{"compound": "amorphous Ga82Si18 oxide", "method": "ML-r2SCAN+rVV10", "remark": "a learned potential made the glass", "E [GPa]": 100}
{"compound": "Ta₂TiNb₄MoSe₁₆", "space_group": "No. 166", "method": "ML-HSE06", "predicted VBM–CBM gap [eV]": 0.00}